Output of a DFT surrogate.

Within ML-HSE06, Dy5H5Se3O2 (space group No. 194) (remark: 4f levels left out) is found to have an estimated band gap E_g of 2.9 eV.

Al2SnPbCl2F8 (space group C2/m) was studied in ML-evGW0, where its estimated band gap E_g equals 6.6 eV.

Zn4GeS5 (space group No. 118) was studied in ML-DD-r2SCANH with spin-orbit coupling, where its estimated band gap E_g equals 2.2 eV.

GaAs7 (space group No. 198) was studied in ML-HSE06, where its estimated band gap E_g equals 1.2 eV.

Within ML-HSE06, CuSn(AlO3)2 (space group No. 2) is found to have an estimated band gap E_g of 3.6 eV.

Within ML-HSE06, NaTlSbAsSe4 (space group P4/mmm) is found to have an estimated band gap E_g of 0.3 eV.

Within ML-HSE06, CsTl2AgBr4 (space group No. 63) is found to have an estimated band gap E_g of 3.3 eV.

Within ML-HSE06, Cu4CdMgSn2S8 (space group No. 5) is found to have an estimated band gap E_g of 1.3 eV.

ScInHfS5 (space group P-1) was studied in ML-HSE06, where its estimated band gap E_g equals 2.1 eV.

Within ML-HSE06, Ba4Ti2Ge2N5 (space group No. 156) is found to have an estimated band gap E_g of 0.0 eV.

Ba3PbSe4 (space group No. 63) was studied in ML-DD-r2SCANH with spin-orbit coupling, where its estimated band gap E_g equals 2.1 eV.

Na2RaCrRe2B6P12 (space group No. 8) was studied in ML-HSE06, where its estimated band gap E_g equals 0.8 eV.